# Values estimated by a neural network for materials that may not exist (not simulated directly)

ML-r2SCAN run on Ca3Fe2Si6Ir [P21/m] finished: CIE 1976 lightness = 74.0